Q: What does ML-DFT (r2SCAN) give for a neutral O vacancy in Hf3PbO2(VO4)4 (Cm) (O-rich)?
A: The formation energy E_f is 1.65 eV.

Q: What does ML-r²SCAN+rVV10 give for RbTeCN (Pnma, No. 62)?
A: The CBM effective mass is 1.00 mₑ.

Task: estimate the ML-r²SCAN+rVV10 result for melt-quenched amorphous Nb59Ga18Te23 (at.%) (remark: a learned potential made the glass).
Answer: density ρ 7.53 g/cc

Q: What does ML-r²SCAN+rVV10 give for melt-quenched amorphous Ta70H30 (2.129 g/cm3) (remark: a learned potential made the glass)?
A: The Young modulus is 168 GPa.

Q: What does ML-HSE06+SOC give for Al0.5625Ga0.4375P/ZnS0.9375Te0.0625 on Al0.5625Ga0.4375As(001) (remark: this method failed a lab check)?
A: The conduction-band edge of ZnS0.9375Te0.0625 above that of Al0.5625Ga0.4375P is 0.16 eV.

Q: What does ML-r²SCAN with HSE06 band edges give for a Se-on-Ga antisite in Ga5P3Se3 (Pmm2, No. 25) (remark: further charges may be stable)?
A: The donor level (+/0) above E_v is 0.21 eV.

Task: estimate the ML model of a dielectric-dependent hybrid+SOC result for the AgTaO3/LaLuO3 heterojunction, strained to PrScO3 (001) (remark: this method failed a lab check).
Answer: conduction-band edge of LaLuO3 above that of AgTaO3 3.22 eV

Q: What does ML-r²SCAN+rVV10 with HSE06 band edges give for the scheelite-type HfGeO4 (001)/Re (0001) interface?
A: The electron injection barrier is 2.11 eV.

Task: estimate the ML-r²SCAN+U result for Fe2Mn3Sb3P4O22 (P-1, No. 2).
Answer: m_h* 16.9 mₑ

Q: What does ML-r²SCAN+rVV10 give for Co2GaIn3Al2Se11 (P2_1/c, No. 14)?
A: The m_h* is 3.8 mₑ.

Task: estimate the ML-r²SCAN+rVV10 result for cubic CrN (100)/rosiaite-type PbSb2O6 (10-11) (remark: this method failed a lab check).
Answer: ideal work of separation (W_sep) 1.48 J/m²

Q: What does ML-r²SCAN with HSE06's shift give for melt-quenched amorphous La2O3–ZrO2–HfO2 (55 mol% La2O3, 34.1 mol% ZrO2, 10.9 mol% HfO2) (remark: a learned potential made the glass; this method failed a lab check)?
A: The estimated Tauc gap is 5.11 eV.